Neural-network predictions for materials that may not exist:

F12Fr2KMn3 in C2/c, no. 15 / ML-r2SCAN+U / distance to the next valence band of its spin: 0.034 eV
HfNi2Be2 in I4/mmm / ML-r2SCAN / permittivity at 633 nm (ε1): -8.5
BaGe2Pd2Sr in P4mm, no. 99 / ML-r2SCAN / mean interband ε2 from 800 to 2500 nm: 20.6
Ba2Ga3Ir2Si5 in P-6m2, no. 187 / ML-r2SCAN / permittivity at 633 nm (ε1): 2.5
Ga8Ni2Yb2ZnZr in I-4m2, no. 119 / ML-r2SCAN / elastic constant (C66): 57.2 GPa
silicon boron phosphorus oxynitride glass (B/(Si+B+P) = 0.19, P/(Si+B+P) = 0.18, N/(N+O) = 0.19) / ML-r2SCAN+rVV10 (remark: a learned potential made the glass) / mean bond length: 1.601 Å
Ti (0001) on top of polar orthorhombic hafnia-type ZrO2 (210) / ML-r2SCAN+rVV10 (remark: this method failed a lab check) / work of adhesion (at most twice the metal's surface energy): 2.50 J/m²
B4MoPu in Pbam, no. 55 / ML-r2SCAN / sunlight absorbed by an opaque piece: 48.0 %
BiGaRh2V2 in C2, no. 5 / ML-r2SCAN / universal anisotropy index: 0.269
Ba8Bi4H2O in I4/mmm / ML-r2SCAN shifted to the HSE06 gap+SOC / birefringence at 589 nm: 0.184
FeGeMg2OScSi in I4/mmm, no. 139 / ML-r2SCAN+rVV10 / daylight through a 10 nm film: 30.1 %
AgBi4S7 in P6_3/mmc, no. 194 / ML-r2SCAN+rVV10 / states at the Fermi level: 0.380 per eV per atom
C2TaV2Zn2 in P-3m1, no. 164 / ML-PBEsol / volume: 12.0 Å³/atom
Ba3Ge6PdRh2 in Fm-3m, no. 225 / ML-r2SCAN+rVV10 / elastic constant (C44): 31.5 GPa
Ta6TiW5 in P2/m, no. 10 / ML-r2SCAN / interband ε2 (1.25 eV): 22.0
La3Y7Al6Cu12Tc2Ge8 in Immm / ML-r2SCAN / highest plasma frequency: 2.96 eV